# Values estimated by a neural network for possibly hypothetical materials

ML-r2SCAN+U gives CuHfO18Pb5Ti5 (P-1) a hole mass of 4.8 m_e.

ML-r2SCAN+rVV10 predicts that C10H8I2N2Pt (C2/c) has a hole mass of 4.1 m_e.